Estimates, from a fitted model

ML-estimated band gap [electron volts]
Co₀.₇Eu₀.₃PO₄ 2.21
Ce0.97Gd0.03O2 3.23
Au0.03InTe0.97 0.55
Tl₀.₉Rb₀.₁SnAsS₅ 1.99
Gd₀.₃Sr₅.₇Be₇H₂₆ 3.77
Al₀.₀₂Ga₀.₉₈N 3.39
Br6Cs0.51Rb1.49Te 2.12
Ge₂.₉₇Si₀.₀₃N₄ 3.26
Lu₁.₂Tm₀.₈Si₂O₇ 7.08
Pbcn Ba₃Er₁.₈Tb₀.₂P₄S₁₆ 3.26
I-43d Ba₃Se₄ 1.71
ZnAs₀.₈₅F₀.₁₅ 0.99
NdCuAsBr 1.40
S₀.₆Ta₀.₄ 0.60
I4/mcm Ba₃InS₄I 3.24
Na₅PrC₆S₂O₁₈ 5.35